| Compound | Space group | Method | Size of the spin polarisation at Fermi level [%] |
|---|---|---|---|
| CsCu₁₅S₂ | P3̄ | ML-r2SCAN meta-GGA | 3 |